Machine-learning estimates, not calculations

Si-I, Ag$_{\mathrm{Si}}$–Bi$_{\mathrm{Si}}$ pair; ML-predicted hybrid DFT (HSE06) (remark: shallow levels aren't counted); ε(0/-) − E$_v$: 0.74 eV
2H-WSe$_2$ [P6$_3$/mmc], Ba$_{\mathrm{W}}$–H$_{\mathrm{i}}$ pair; ML-hybrid DFT (HSE06) (remark: shallow levels aren't counted); ε(+/0) − E$_v$: 0.23 eV
C [Fd-3m], Sn on C's site next to interstitial Cr; ML-hybrid DFT (HSE06) (remark: shallow levels aren't counted); ε(0/-) − E$_v$: 4.54 eV
monoclinic HfO$_2$ [P2$_1$/c], La$_{\mathrm{Hf}}$–Si$_{\mathrm{O}}$ pair; estimated hybrid DFT (HSE06) (remark: shallow levels aren't counted); ε(2-/3-) − E$_v$: 3.97 eV
rhombohedral LaAlO$_3$, I$_{\mathrm{O}}$–Sc$_{\mathrm{La}}$ pair; ML-hybrid DFT (HSE06) (remark: shallow levels aren't counted); ε(4+/3+) − E$_v$: 0.02 eV
zircon (ZrSiO$_4$), Sc$_{\mathrm{Si}}$–Ti$_{\mathrm{Si}}$ pair; ML-predicted hybrid DFT (HSE06) (remark: shallow levels aren't counted); ε(2+/+) − E$_v$: 0.04 eV
rutile GeO$_2$, Sn$_{\mathrm{Ge}}$–Sr$_{\mathrm{Ge}}$ pair; ML-predicted hybrid DFT (HSE06) (remark: shallow levels aren't counted); ε(+/0) − E$_v$: 0.44 eV
4H-SiC [P63mc], Ge on Si's site next to interstitial vanadium (V, which isn't a vacancy); estimated hybrid DFT (HSE06) (remark: shallow levels aren't counted); ε(+/0) − E$_v$: 2.31 eV
zinc blende GaAs [F$\bar{4}$3m], Mg$_{\mathrm{Ga}}$–W$_{\mathrm{Ga}}$ pair; estimated hybrid DFT (HSE06) (remark: shallow levels aren't counted); ε(0/-) − E$_v$: 1.26 eV
A-La$_2$O$_3$, Sb$_{\mathrm{La}}$–Na$_{\mathrm{i}}$ pair; ML-estimated hybrid DFT (HSE06) (remark: shallow levels aren't counted); ε(+/-) − E$_v$: 4.02 eV
anatase TiO$_2$ [I4$_1$/amd], Be$_{\mathrm{Ti}}$–Sn$_{\mathrm{Ti}}$ pair; estimated hybrid DFT (HSE06) (remark: shallow levels aren't counted); ε(+/0) − E$_v$: 0.83 eV
InGaZnO$_4$ [P2/m], Li$_{\mathrm{Zn}}$–Na$_{\mathrm{Zn}}$ pair, ordered alloy phase; ML-estimated hybrid DFT (HSE06) (remark: shallow levels aren't counted); ε(-/2-) − E$_v$: 1.22 eV
alpha-SnO [P4/nmm], Ga on Sn's site next to Sb on Sn's site; ML-predicted hybrid DFT (HSE06) (remark: shallow levels aren't counted); ε(+/0) − E$_v$: 0.03 eV
sapphire (Al$_2$O$_3$), V$_{\mathrm{Al}}$–O$_{\mathrm{i}}$ pair; ML-predicted hybrid DFT (HSE06) (remark: shallow levels aren't counted); ε(+/0) − E$_v$: 1.24 eV
MgO [Fm-3m], As on O's site next to interstitial vanadium (V, which isn't a vacancy); ML-predicted hybrid DFT (HSE06) (remark: shallow levels aren't counted); ε(+/0) − E$_v$: 4.51 eV
wurtzite AlN [P6$_3$mc], C$_{\mathrm{N}}$–Na$_{\mathrm{Al}}$ pair; estimated hybrid DFT (HSE06) (remark: shallow levels aren't counted); ε(5+/4+) − E$_v$: 0.29 eV